Crystal, Symmetry, Method, Heat of formation [eV atom⁻¹]
FeRuIr6, P4/mmm, ML-r2SCAN, -0.06
Zr2IrSe3O15, P1, ML-r2SCAN+D4, -1.53
Ge5Te4S, Imm2, ML-r2SCAN+rVV10, -0.04
Cu3Ni2O4, Pca21, ML-r2SCAN, -0.76
NaPu9Pb2Br24, Cc, ML-r2SCAN+rVV10, -1.82
Sc8FeIr2, C2/m, ML-r2SCAN, -0.44
Ba2TaNb4O9, P4/mmm, ML-r2SCAN, -2.86
AlRh2Cl3O3, Pca2_1, ML-HSE06+D3, -1.48
Sr2CeTaO6, C2/m, ML-r2SCAN+U, -3.51
Sr4Nb3MoO12, Im-3m, ML-r2SCAN+U+rVV10, -3.08
BaSn2IrO6(O2), P-1, ML-r2SCAN, -1.64
CuFeSeS, I2_12_12_1, ML-r2SCAN+rVV10, -0.42